Estimates, from a fitted model

For each compound: ML-estimated bulk modulus K [GPa]; ML-estimated modulus of elasticity [gigapascals]; ML-estimated volume per atom [Å³]; ML-estimated highest phonon frequency [cm^-1]; ML-estimated Debye temperature [kelvin]
CaFeNiSb2, 64 75 20.3 251 233
Sr3MnSb2O9, 136 150 13.22 744 416
AlBIr, 226 270 11.51 722 423
Yb6Eu2Te11, 44.3 51 32.5 156 163
Br6Cl2O5Sr5, 34.6 38 24.2 679 204
Na6ZnTe4, 22.2 27 30.1 208 190
CuInGaRh, 138 140 15.11 234 282
GdRu6, 214 240 15.88 292 336
Cd3Co5Si9O26, 113 150 11.16 1068 531
SrYb4Mn2BrF17, 80 90 14.03 546 325
NbCrTe4, 38.5 57 25.6 269 183
Ni7Si3, 195 200 10.97 407 438
Re2As, 269 330 14.84 264 383
MnSbGe, 56 90 20.6 226 273
Eu2AlCo9, 117 120 14.44 323 293
Zn3Te2Pt, 62 64 21.9 214 197